Fdd2 Au2O3(110) on C2/m SrBi2O4(100) by ML-r2SCAN+rVV10 with HSE06 band edges → conduction band step from SrBi₂O₄ to Au₂O₃ -0.9 eV
BaPdS₂(110)/Pb₂OClF(010) heterojunction by ML-r2SCAN+rVV10 with HSE06 band edges → conduction band step from Pb₂OClF to BaPdS₂ 0.2 eV
CuBr(110)/InAs(111)A heterojunction by ML-r2SCAN+rVV10 with HSE06 band edges → conduction band step from InAs to CuBr 1.4 eV
C2/c LaNbO4(110) on I41/amd HfSiO4(101), fit 2 by ML-r2SCAN+rVV10 with HSE06 band edges → conduction band step from HfSiO₄ to LaNbO₄ -1.9 eV
I4/mcm TlInSe2(211) on Pnma Bi2S3(100) by ML-r2SCAN+rVV10 with HSE06 band edges → conduction band step from Bi₂S₃ to TlInSe₂ 0.4 eV
R-3 MgPSe3(0001) on P21/c La2SiO5(010) by ML-r2SCAN+rVV10 with HSE06 band edges → conduction band step from La₂SiO₅ to MgPSe₃ -3.1 eV
PrAlO₃(101̄4)/BaMg₂Bi₂(0001) heterojunction by ML-r2SCAN+rVV10 with HSE06 band edges (remark: 4f levels left out) → conduction band step from BaMg₂Bi₂ to PrAlO₃ 0.4 eV
CaF₂(110)/Ca₂Si(011) heterojunction, coincidence cell 2 by ML-r2SCAN+rVV10 with HSE06 band edges → conduction band step from Ca₂Si to CaF₂ 1.2 eV
SiO₂(100) (I4̄2d)/cubic PbTiO₃(110) heterojunction by ML-r2SCAN+rVV10 with HSE06 band edges → conduction band step from PbTiO₃ to SiO₂ 2.9 eV
Fddd Sc2Se3(001) on P42/mnm HgF2(110) by ML-r2SCAN+rVV10 with HSE06 band edges → conduction band step from HgF₂ to Sc₂Se₃ 1.3 eV
CuGaS₂(110)/ZnGa₂O₄(100) heterojunction by ML-r2SCAN+rVV10 with HSE06 band edges → conduction band step from ZnGa₂O₄ to CuGaS₂ 0.6 eV
CsBr(110)/CaHCl(001) heterojunction by ML-r2SCAN+rVV10 with HSE06 band edges → conduction band step from CaHCl to CsBr 1.3 eV